Estimates for ideal, clean interfaces

YSi(001) deposited on TaRu(101) | ML-r2SCAN+rVV10 | ideal work of separation (W_sep) 2.9 J/m^2
KErS2(0001) deposited on RbDyO2(10-14) | ML-r2SCAN+rVV10 | ideal work of separation (W_sep) 0.5 J/m^2
Gd2BiO2(101) deposited on Cu2ZnSiS4(010) | ML-r2SCAN+rVV10 (remark: this method failed a lab check: work of separation) | ideal work of separation (W_sep) 0.8 J/m^2
Fe3Al2Si4(001) deposited on CaAgAs(0001) | ML-r2SCAN+rVV10 (remark: this method failed a lab check: work of separation) | ideal work of separation (W_sep) 1.3 J/m^2
Fe(110) deposited on HfN(100) | ML-r2SCAN+rVV10 | ideal work of separation (W_sep) 3.1 J/m^2
CoAl(110)/LaScO3(100) interface | ML-r2SCAN+rVV10 (remark: this method failed a lab check: a work of adhesion's change between two substrates) | separation work 1.4 J/m^2
YB12(100) deposited on cubic La(100) | ML-r2SCAN+rVV10 | ideal work of separation (W_sep) 3.4 J/m^2
Pnma Ir2Si(001) on Cmcm HfGe2(010) | ML-r2SCAN+rVV10 | ideal work of separation (W_sep) 3.7 J/m^2
MgWO4(110) deposited on ScTaO4(110) | ML-r2SCAN+rVV10 | ideal work of separation (W_sep) 1.7 J/m^2
MgB2(10-11) deposited on PtSn2(111) | ML-r2SCAN+rVV10 | ideal work of separation (W_sep) 1.3 J/m^2
bcc W(100) deposited on Rb2Te(111) | ML-r2SCAN+rVV10 (remark: this method failed a lab check: work of separation) | ideal work of separation (W_sep) 0.8 J/m^2
PtSi(101) deposited on SrCaGe(001) | ML-r2SCAN+rVV10 (remark: this method failed a lab check: work of separation) | ideal work of separation (W_sep) 2 J/m^2
Fm-3m NiSi2(110) on P6/mmm YSi2(11-20) | ML-r2SCAN+rVV10 | ideal work of separation (W_sep) 1.5 J/m^2
Ti5Si3(10-10) deposited on Ag(111) | ML-r2SCAN+rVV10 | ideal work of separation (W_sep) 2.8 J/m^2
LaNi2(100) deposited on Sr3SiO(010) | ML-r2SCAN+rVV10 (remark: this method failed a lab check: work of separation) | ideal work of separation (W_sep) 1.8 J/m^2
P63/mmc Co(0001) on P-62m Pd2Si(10-10) | ML-r2SCAN+rVV10 | ideal work of separation (W_sep) 3.4 J/m^2